Properties predicted by machine learning for real and hypothetical materials.

[ML-r²SCAN] HfZrPb2S3O3 (P-1), (100) surface: ionization energy = 5.18 eV
[ML-r2SCAN with HSE06 band edges] ordered In₀.₂₅Al₀.₇₅N (Cm), substitutional magnesium on the aluminum site (remark: further charges may be stable): trap level E_t − E_v (0/+) = 0.06 eV
[ML-r2SCAN with HSE06 band edges] Be₅Au on a c-BN(110) substrate (remark: this method failed a lab check): n-type Schottky barrier = 2.74 eV
[ML-r2SCAN on a learned potential's paths] Ba₂ScO₃Cl (P4/nmm), interstitial chlorine diffusion, ion charge: 3, path: the easiest: diffusion energy barrier = 0.38 eV